A fitted model's guesses for possibly hypothetical materials:

crystal; symmetry; system; method; remark; result
Ca2CdSi2Sb4; P1; -; ML-r2SCAN+rVV10 and r2SCAN; -; average energy of the polar longitudinal-optic modes 18.5 meV
SnIn₂Ni₂; #164; -; ML-r2SCAN; -; small-sphere absorption in water over the 400–700 nm range 13.8 μm²/μm³
Mo₂FeV₆Mn₃; #166; -; ML-r2SCAN; -; Poisson ratio (ν) 0.245
YIrNi4; Cmmm; -; ML-r2SCAN; -; magnetic polarization J 0.227 T
AlBi₃O₆; #36; -; ML-r2SCAN and HSE06; -; electronic polarisability 20.5 Å³ per formula unit
RhCo₅P₁₂; #12; -; ML-r2SCAN+rVV10; -; best-axis ρλ 19.2 ×10⁻¹⁶ Ω m²
CoSrP; #198; -; ML-r2SCAN; -; real permittivity ε′ at 633 nm 0.4
Sn₂Al₂Sc; #129; -; ML-r2SCAN+rVV10; -; daylight transmittance of a 10 nm film 13.5 %
Be₂CdCaTe₄; #82; -; ML-r2SCAN+rVV10; -; modulus of elasticity in tension 33.2 GPa
Hf6Ga6Mo5N4O3; P3; -; ML-r2SCAN; -; cohesive energy 5.95 eV atom⁻¹
CaWO2N; P1; -; ML-r2SCAN; -; ρ·λ 30.2 ×10⁻¹⁶ Ω m²
InZn₂AsO₆; #15; -; ML-r2SCAN; -; elastic stiffness constant C13 121 GPa
Ca3Hf2NbN6; C2/m; -; ML-r2SCAN+rVV10; -; total magnetic moment per atom 0.000 μB per atom
CuNi₆Co; #123; -; ML-r2SCAN; -; root mean square (RMS) electron velocity on the Fermi surface 4.39 ×10⁵ m/s
Ta5Al10PdW12Au2; Pmmn; -; ML-r2SCAN; -; longitudinal wave speed cL 5.07 km/s
CuFeMn₅O₁₅; #12; -; ML-r2SCAN+U; -; estimated minimum direct band gap 0.67 eV
LaAl6Cu3As2Pt5; Cm; -; ML-r2SCAN; -; imaginary permittivity ε″ at 633 nm 17.9
Ta₄Ca₃O₁₂F₂; #166; -; ML-r2SCAN shifted to the HSE06 gap; -; ideal solar cell efficiency η (thickness L = 0.5 μm, direct absorption) 0.0 %
V(LaO4)2; C2/m; at 300 K; ML-r2SCAN+U+rVV10; -; coherences' conductivity κC as a percentage of total lattice thermal conductivity 12.5
SnRbK₂Cl₅; #173; -; ML-r2SCAN+rVV10 and r2SCAN; -; average energy of the polar longitudinal-optic modes 23.8 meV
Nb₂S₉; #2; Cl substituting for S (Cl_S); ML-r2SCAN+rVV10 with HSE06 band edges; further charges may be stable; (1+/0) thermodynamic transition level below the conduction band edge 1.85 eV
Zn₂LaBaAs; #107; -; ML-r2SCAN; -; imaginary dielectric function ε2 (interband only) at 2 eV 12.8
C₁₄H₄₂CaN₄O₁₆; #5; -; ML-r2SCAN+rVV10; -; elastic stiffness constant C13 17 GPa
SnAl₂HgP₄; #82; -; ML-HSE06; -; estimated minimum direct band gap 2.01 eV